Values estimated by a neural network for materials that may not exist (not calculations).

Calculations on YS deposited on InGaP2 (110) with ML-r²SCAN yield an interfacial energy of 0.23 J m-2.

Calculations on TaS2 deposited on 4H-SiC (000-1) with ML-r²SCAN yield an interfacial energy of 1.48 J m-2.

With ML-r2SCAN+rVV10, we obtain for amorphous Al75Ca25 oxynitride with 67% N (remark: a learned potential made the glass) a formation energy per atom of -1.95 eV per atom.

Calculations on Pna21 ZnSiN2(120) on R-3m KHoS2(0001) with ML-r2SCAN+rVV10 (remark: this method failed a lab check) yield an ideal work of separation (W_sep) of 0.35 J m-2.

Calculations on a dilute Pd solute in molybdenum (Im-3m) with ML-r²SCAN yield a solution energy relative to the elemental solute of 0.95 eV.

With ML-HSE06+D3, we obtain for bromine trichloride (P212121) a formation energy of -0.13 eV per atom.

Calculations on a tetragonal SrMoO4 (001)/orthorhombic BeAl2O4 (101) stack with ML-r2SCAN+rVV10 (remark: this method failed a lab check) yield an ideal work of separation (W_sep) of 1.36 J m-2.

Calculations on a dilute Si solute in bcc tungsten with ML-r²SCAN yield a solution energy relative to the elemental solute of 0.53 eV.

With ML-r²SCAN, we obtain for Nb and Br on each other's sites in NbOBr2Cl (P-421m) (charge: 0) a formation energy of a pair of neighbouring anti-site defects of 5.90 eV.

Calculations on amorphous Fe53Co28Ta12Zr7 with ML-r²SCAN (remark: a learned potential made the glass; the modulus is about 15% above a fully relaxed glass's) yield a modulus of elasticity of 146 GPa.

With ML-r²SCAN, we obtain for the (11-20) surface of Mg2HgTe3 (P31) a surface formation energy of 0.27 J m-2.

Calculations on ZnAg2SiSe3Te (Cm) with ML-r²SCAN yield a κL (avg., isotopically pure, 300 K, r2SCAN-BTE) of 0.69 W/(m K).

Calculations on In5Ni4La2 (C2/m) with ML-r²SCAN yield a formation energy of -0.41 eV per atom.

Calculations on Pu3Y2Rb4KO18 (R3m) with ML-r2SCAN+U, with HSE06's ε∞ yield a low-frequency dielectric constant of 13.5.

Calculations on an orthorhombic SrZrO3 (010)/hexagonal WSe2 (0001) junction with ML-r2SCAN+rVV10 with HSE06 band edges yield a ΔEv (SrZrO3 relative to WSe2) of -1.42 eV.

Calculations on a Ga interstitial (Ga_i) in AlGa3As4 (I-42m) with ML-r2SCAN with HSE06 band edges (remark: further charges may be stable) yield a donor level (+1/0) above Ev of 1.71 eV.

With ML-r2SCAN+rVV10, we obtain for Ba6SbTe2F3 (C2/m) a Drude plasma energy ħΩ_p of 2.06 eV.

Calculations on TaNdO3 (P21/c) with ML-HSE06 yield a high-frequency dielectric constant of 6.83.

With ML-r2SCAN with hybrid band edges, we obtain for a-Si0.8Sc0.2O1.9 on top of SiGe3 (remark: a learned potential made the glass; this method failed a lab check) a conduction band offset (barrier for electrons) of 3.68 eV.

With ML-r²SCAN, we obtain for Al2O3-La2O3-SiO2 glass (27.6 mol% SiO2 and 19.8 mol% La2O3, balance Al2O3) (remark: a learned potential made the glass) a predicted Eg (with band tails) of 4.26 eV.

Calculations on a neutral Au vacancy (V_Au) in CrAuCuO5 (R-3) (μ_Au at the Au-rich limit) with ML-r2SCAN+U yield an E_form of 1.96 eV.

Calculations on GeSbS2Br (R-3m) with ML-HSE06 yield a predicted VBM–CBM gap of 1.09 eV.

With an ML model of a dielectric-dependent hybrid with spin–orbit coupling, we obtain for PbZrO3/BiGa0.5Lu0.5O3 on KTaO3(001) (remark: this method failed a lab check) a ΔEv (PbZrO3 relative to BiGa0.5Lu0.5O3) of -0.09 eV.

Calculations on a neutral N vacancy (Vac_N) in V3ScMg2N6 (C2/m) (μ_N at the N-rich limit) with ML-r²SCAN yield an E_form of 1.56 eV.